Machine-learning estimates, not calculations

surrogate HSE06 predicts that the nearest-neighbour pair of the Ta_Zr substitutional defect and Mn on the Zr sublattice in monoclinic ZrO2 in P21/c has a E_B (neutral) of 2.87 eV.
ML-HSE06 predicts that the Fe_Ga substitutional defect immediately neighbouring one Ag atom in place of a host Ga atom in hexagonal GaN (remark: shallow levels aren't counted) has a ε(+1/0) above the valence band maximum of 0.2 eV.
ML-estimated HSE06 predicts that migration of interstitial cobalt in HfO2 in P21/c (monoclinic, charge +3) has a migration barrier of 3.72 eV.
ML-predicted HSE06 predicts that the C_O-P_O complex in alpha-quartz SiO2 in P3221 has a stabilization energy of the pair in C_O(0) + P_O(0) → C_O–P_O(0) of 3.02 eV.